Machine-learning estimates, not calculations

zinc-blende ZnS [F-43m], pair made of a Sc-on-Zn substitution and a C interstitial defect by ML-HSE06 => association energy for Sc_Zn^{+} + C_i^{2-} ⇌ (Sc_Zn-C_i)^{-} (positive if bound) 1.81 eV
cubic scandium oxide [Ia-3], pair made of a W-on-Sc substitution and an Y-on-Sc substitution by ML-predicted HSE06 => association energy for W_Sc^{3+} + Y_Sc^{0} ⇌ (W_Sc-Y_Sc)^{3+} (positive if bound) 0.17 eV